Rough figures, taken from calculations and perturbed at random.

With exchange and correlation described by approximate r2SCAN meta-GGA, the migration barrier (at least along [1 -1 0]) for Pt migration by the interstitial mechanism in InGaAs2 (P-4m2, ordered zinc-blende, charge +1, unpaired electrons: 1) (remark: The search reached its limit of time before it had tried every likely hop, so a lower path is likelier than usual) is 0.48 eV.
Q: What is the approximate r2SCAN meta-GGA migration barrier (within the (0 0 1) plane) for Ru interstitial migration in BN (P6_3/mmc, hexagonal, charge state +2)? A: 2.60 eV.
In the approximate r2SCAN meta-GGA description of diffusion of the Zn_Cd-Va_Cd complex in CdTe (charge state -2), the migration barrier (in all three dimensions) is 1.03 eV.
This section concerns N interstitial migration in ZrHfO4 (Pc, ordered ferroelectric, charge state -3), whose migration barrier (along [1 0 0]) in approximate HSE06 hybrid DFT is 1.33 eV.
The table lists the approximate r2SCAN meta-GGA migration barrier (in all three dimensions) for Pd migration by the interstitial mechanism in BeO (P63mc, wurtzite, charge +2) as 1.21 eV.
Using approximate r2SCAN meta-GGA, we find that the migration barrier (along [0 1 0]) for La interstitial migration in Ga2O3 (C2/m, β-phase, charge state +3) (remark: r2SCAN's barrier changed by +0.32 eV from the smaller supercell to the larger, so it may not be converged in the cell's size; In r2SCAN a form with the displaced host atom further from the guest, or the host further rearranged, lies up to 0.8 eV below the lowest compact form; The r2SCAN search in 90 sites also met a path whose top is at only about 1.1 eV) is about 1.79 eV.
In the case of Cu migration by the vacancy mechanism in ZnTe (F-43m, zinc-blende, on Zn's site, paired with a vacancy of Zn, charge -2, unpaired electrons: 1) (remark: At the lowest form or the saddle a carrier is only weakly bound, and spreads over much of the supercell), the migration barrier (in all three dimensions) from approximate r2SCAN meta-GGA is about 0.93 eV.
According to approximate HSE06 hybrid DFT, the migration barrier (along [1 0 1]) for Ta interstitial migration in HfO2 (P2_1/c, monoclinic, charge state +2, unpaired electrons: 1) equals 3.23 eV.
